Q: What does ML-r2SCAN, quasi-harmonic to first order give for cubic BiTaY (space group F-43m, #216)?
A: The mean linear thermal expansion at 300 K by r2SCAN is 9.2 10⁻⁶/K.

Q: What does ML-r²SCAN give for Zr6Mn5V6Fe5Co3 (space group Amm2)?
A: The mean linear thermal expansion at 300 K is 9.0 ppm/K.

Q: What does ML-r2SCAN+rVV10, quasi-harmonic to first order give for rhombohedral InCuAsSe (space group R3m, #160)?
A: The mean linear thermal expansion at 300 K by r2SCAN is 6.9 10⁻⁶/K.

Q: What does ML-r2SCAN, quasi-harmonic to first order give for rhombohedral CuNi2C2 (space group R-3m, #166)?
A: The mean linear thermal expansion at 300 K by r2SCAN is 9.8 10⁻⁶/K.

Q: What does ML-r²SCAN give for orthorhombic MnY2N4 (space group Ibam, #72)?
A: The mean linear thermal expansion at 300 K is 7.9 ppm/K.

Task: estimate the ML-r²SCAN result for monoclinic WLi8BaO11 (space group Cm, #8).
Answer: mean linear thermal expansion at 300 K 20.0 ppm/K

Task: estimate the ML-r2SCAN, quasi-harmonic to first order result for monoclinic Al2CaC16 (space group Cm, #8).
Answer: mean linear thermal expansion at 300 K by r2SCAN 3.8 10⁻⁶/K

Q: What does ML-r²SCAN give for Y3LuN4 (space group Pc)?
A: The mean linear thermal expansion at 300 K is 8.4 ppm/K.

Task: estimate the ML-r²SCAN result for hexagonal SnIr3 (space group P6_3/mmc, #194).
Answer: mean linear thermal expansion at 300 K 8.9 ppm/K

Q: What does ML-r²SCAN give for tetragonal SnInCa2N (space group P4/mmm, #123)?
A: The mean linear thermal expansion at 300 K is 16.1 ppm/K.

Task: estimate the ML-r²SCAN result for BaSrTb4O8 (space group P-1).
Answer: mean linear thermal expansion at 300 K 9.3 ppm/K

Q: What does ML-r2SCAN, quasi-harmonic to first order give for cubic NaB6 (space group Pm-3m, #221)?
A: The mean linear thermal expansion at 300 K by r2SCAN is 7.1 10⁻⁶/K.